Properties predicted by machine learning for possibly hypothetical materials:

Task: estimate the ML-r²SCAN with HSE06's shift result for glassy As0.43Se0.35Sb0.22 (remark: a learned potential made the glass; this method failed a lab check).
Answer: estimated band gap energy by the Tauc method 0.94 eV

Q: What does ML-r²SCAN with HSE06's shift give for amorphous La49Si37Cu14 oxide (remark: a learned potential made the glass; this method failed a lab check)?
A: The estimated band gap energy by the Tauc method is 4.92 eV.

Q: What does ML-r²SCAN with HSE06's shift give for amorphous SiYBZrO$_{x}$ (Si:Y:B:Zr = 36:28:25:11) (remark: a learned potential made the glass; this method failed a lab check)?
A: The estimated band gap energy by the Tauc method is 5.90 eV.

Q: What does ML-r²SCAN with HSE06's shift give for glassy Sn0.43In0.27Si0.2W0.1O1.96 (remark: a learned potential made the glass; this method failed a lab check)?
A: The estimated band gap energy by the Tauc method is 3.33 eV.

Task: estimate the ML-r²SCAN with HSE06's shift result for amorphous Ta65Bi26Y9 oxide (remark: a learned potential made the glass; this method failed a lab check).
Answer: estimated band gap energy by the Tauc method 4.30 eV

Q: What does ML-r²SCAN with HSE06's shift give for amorphous Si83Mo17 oxynitride with 47% N (remark: a learned potential made the glass; this method failed a lab check)?
A: The estimated band gap energy by the Tauc method is 3.49 eV.

Task: estimate the ML-r²SCAN with HSE06's shift result for amorphous Ta56Ca44 oxide (remark: a learned potential made the glass; this method failed a lab check).
Answer: estimated band gap energy by the Tauc method 5.07 eV

Q: What does ML-r²SCAN with HSE06's shift give for glassy Sb0.38Se0.37S0.25 (remark: a learned potential made the glass; this method failed a lab check)?
A: The estimated band gap energy by the Tauc method is 1.49 eV.